These calculated values have been blurred a little, so none is exact

Q: What does approximate DFT-HSE06 give for the Sr(Hf)–Vac(O) pair in monoclinic hafnia (remark: at or just beyond a band edge in HSE06)?
A: The ε(-3/-2) − Ev is 5.47 eV.

Task: estimate the approximate DFT-HSE06 result for Al on Zr's site next to W on Hf's site in HfZrO4 (Pc) (an ordered alloy).
Answer: ε(-2/-1) − Ev 4.58 eV